Surrogate-model predictions

| compound | space group | case | functional | remark | result |
|---|---|---|---|---|---|
| 3C-silicon carbide | - | diffusion of Si-site Ca via Si vacancies, q=0 | surrogate HSE06 | - | migration barrier 5.7 eV |
| rutile TiO2 | P42/mnm | Cl on O's site next to Li on Ti's site | ML-estimated HSE06 | shallow levels aren't counted | E(+2/0) - E_VBM 0.68 eV |
| HfZrO4 | Pc | W on Hf's site next to a vacancy of O, an ordered alloy | ML-HSE06 | shallow levels aren't counted | E(+4/+3) - E_VBM 2.84 eV |
| ZnO (zinc oxide) | - | interstitial H next to substitutional C on the O site | estimated HSE06 | - | binding energy (C_O⁻¹ + H_i⁺¹ → (C_O-H_i)⁰, > 0 is attractive) 1.47 eV |
| GaN (gallium nitride) | - | native N interstitial next to substitutional La on the Ga site | ML-HSE06 | - | binding energy (La_Ga⁰ + N_i⁺² → (La_Ga-N_i)⁺², > 0 is attractive) 0.22 eV |
| β-silicon nitride | P63/m, #176 | interstitial Cr next to substitutional Nb on the Si site | ML-estimated HSE06 | shallow levels aren't counted | E(−2/−3) - E_VBM 5.68 eV |
| MgO (magnesium oxide) | - | interstitial Na next to substitutional Ag on the Mg site | estimated HSE06 | - | binding energy (neutral defects, > 0 is attractive) 4.91 eV |
| GaP (gallium phosphide) | - | interstitial Ni next to a P vacancy | surrogate HSE06 | - | binding energy (E_F at the VBM, > 0 is attractive) 0.18 eV |